A fitted model's guesses for real and hypothetical materials:

ML-r²SCAN+U predicts that triclinic CsNa₂Zn₃(P₂O₇)₂Cl [#2] has an estimated gap slope with log volume of -2.6 eV.